According to ML-DFT (r2SCAN), a TaC contact to α-Ga2O3(11-20) has a specific interfacial energy of -1.07 J m⁻².